Surrogate-model predictions for real and hypothetical materials (not first-principles results)

With ML-HSE06, we obtain for Sn<sub>2</sub>B<sub>2</sub>O<sub>5</sub> (#1) an estimated energy gap of 3.24 eV.
With an ML model of a learned potential, we obtain for non-crystalline GeSiTe (atomic ratio Ge:Si:Te = 11:23:66) a mass per unit volume of 4.54 g cm⁻³.
With ML-r2SCAN+U, we obtain for Cs<sub>3</sub>CrIn<sub>2</sub>P<sub>6</sub>Se<sub>14</sub>O<sub>7</sub> (#139) an electron band mass of 6.2 m0.
With ML-r2SCAN+rVV10 with HSE06 band edges, we obtain for monolayer MoTe2 on NbSe2 (remark: this method failed a lab check) an n-SBH of 1.37 eV.
With ML-r2SCAN, we obtain for non-crystalline Bi<sub>18.6</sub>Pb<sub>15.9</sub>Ba<sub>10.9</sub>O<sub>54.6</sub> (remark: a learned potential made the glass) a dielectric constant κ (static) of 16.6.
Calculations on Ba<sub>30</sub>Fe<sub>6</sub>Si<sub>5</sub>Ru<sub>4</sub> (#69) with ML-r2SCAN+rVV10 yield a plasma energy of 1.15 eV.
With ML-HSE06+SOC, we obtain for the interface of SiGe (Ge fraction 0.90625) with AlGaAs (Al fraction 0.1875), pseudomorphic on AlP(001) (remark: this method failed a lab check) a band offset VBM(Si<sub>0.09375</sub>Ge<sub>0.90625</sub>) − VBM(Al<sub>0.1875</sub>Ga<sub>0.8125</sub>As) of 0.68 eV.
Calculations on MnGaNbO<sub>6</sub> (#102) with ML-r2SCAN+U yield a hole eff. mass of 1.92 m0.
With ML-r2SCAN, we obtain for CaAu<sub>5</sub> deposited on AlGaAs<sub>2</sub> (110) a specific interface energy γ<sub>i</sub> of 0.30 J m-2.
Calculations on amorphous As39Si11Sb11Te32S7 with ML-HSE06 (remark: a learned potential made the glass) yield an estimated E<sub>g</sub> excluding tail states of 1.58 eV.
With ML-r2SCAN+rVV10 with HSE06 band edges, we obtain for niobium (110) on magnesium sulfide (100) (remark: this method failed a lab check) an n-SBH of 0.37 eV.
With ML-HSE06, we obtain for interstitial Li in V2O5 (Pmmn) (remark: further charges may be stable) a trap level E<sub>t</sub> − E<sub>v</sub> (+1/0) of 2.82 eV.
Calculations on KDyW2O8 (P2/c) with ML-r2SCAN yield a high-frequency dielectric constant of 3.78.
With ML-r2SCAN, we obtain for MgZrSb<sub>2</sub>O<sub>8</sub> (#71) an ε<sub>elec</sub> from r2SCAN of 4.00.
Calculations on Sr<sub>2</sub>Ge<sub>3</sub>Se<sub>4</sub>O<sub>4</sub> (#15) with ML-r2SCAN yield a hole eff. mass of 1.63 m0.
With ML-r2SCAN, we obtain for Pd<sub>9</sub>Be<sub>7</sub>Al<sub>2</sub> (#65) a plasma energy of 6.07 eV.
Calculations on a V<sub>Cu</sub><sup>×</sup> center in CuPtO<sub>2</sub> (#12) (Cu-rich growth conditions) with ML-r2SCAN yield an E<sub>form</sub> of 1.34 eV.
Calculations on palladium monosilicide deposited on aluminum nitride (0001) with ML-r2SCAN yield a specific interface energy γ<sub>i</sub> of 1.74 J m-2.
Calculations on a vanadium substitutional on platinum in BaPt<sub>2</sub>S<sub>3</sub> (#92) with ML-r2SCAN with HSE06 band edges (remark: further charges may be stable) yield a trap level E<sub>t</sub> − E<sub>v</sub> (0/−1) of 1.94 eV.
With ML-r2SCAN, quasi-harmonic to first order, we obtain for ordered Al<sub>1.5</sub>Ga<sub>0.5</sub>Si<sub>2</sub>O<sub>7</sub> (#11) an average linear CTE at 300 K (r2SCAN) of 2.5 ppm/°C.
With ML-r2SCAN with HSE06's shift, we obtain for non-crystalline SiSb (atomic ratio Si:Sb = 63:37) (remark: a learned potential made the glass; this method failed a lab check) an estimated E<sub>g</sub> (Tauc) of 0.73 eV.
Calculations on La<sub>3</sub>PdPt<sub>2</sub>Rh<sub>2</sub> (#22) with ML-r2SCAN yield an intrinsic resistivity at 300 K of 57 micro-ohm cm.
With ML-r2SCAN+rVV10, we obtain for non-crystalline Si<sub>13.8</sub>Hf<sub>8</sub>Nb<sub>8</sub>Ge<sub>2.2</sub>O<sub>68</sub> (remark: a learned potential made the glass) an E<sub>form</sub> of -3.01 eV/atom.
Calculations on HfHgB (#164) with ML-r2SCAN+rVV10 yield an E<sub>f</sub> of -0.58 eV/atom.